Properties predicted by machine learning (not simulated directly).

interface of InP with AlAs, pseudomorphic on GaSb(001) by ML-HSE06 with spin–orbit coupling (remark: this method failed a lab check) → valence band discontinuity ΔEv (positive if higher in InP) -0.07 eV
Si0.09375Ge0.90625/Si0.78125Ge0.21875 on GaAs(110) by ML-HSE06 with spin–orbit coupling (remark: this method failed a lab check) → valence band discontinuity ΔEv (positive if higher in Si0.09375Ge0.90625) 0.42 eV
AlAs/InP on In0.5Al0.5As(001) by ML-HSE06 with spin–orbit coupling (remark: this method failed a lab check) → valence band discontinuity ΔEv (positive if higher in AlAs) 0.05 eV
interface of In0.25Al0.1875Ga0.5625N with GaN, pseudomorphic on ZnO(10−10) by ML-HSE06 with spin–orbit coupling (remark: this method failed a lab check) → valence band discontinuity ΔEv (positive if higher in In0.25Al0.1875Ga0.5625N) -0.01 eV
InAs0.0625Sb0.9375/AlAs0.5Sb0.5 on In0.0625Al0.9375Sb(001) by ML-HSE06 with spin–orbit coupling (remark: this method failed a lab check) → valence band discontinuity ΔEv (positive if higher in InAs0.0625Sb0.9375) 0.73 eV
CdS0.375Te0.625/Cd0.875Mg0.125Te on CdTe(110) by ML-HSE06 with spin–orbit coupling (remark: this method failed a lab check) → valence band discontinuity ΔEv (positive if higher in CdS0.375Te0.625) -0.07 eV
interface of In0.1875Al0.125Ga0.6875As with GaP0.3125As0.6875, pseudomorphic on AlAs0.75P0.25(001) by ML-HSE06 with spin–orbit coupling (remark: this method failed a lab check) → valence band discontinuity ΔEv (positive if higher in In0.1875Al0.125Ga0.6875As) 0.16 eV
interface of In0.4375Ga0.5625As0.1875P0.8125 with CdSe, pseudomorphic on InSb(001) by ML-HSE06 with spin–orbit coupling (remark: this method failed a lab check) → valence band discontinuity ΔEv (positive if higher in In0.4375Ga0.5625As0.1875P0.8125) 0.72 eV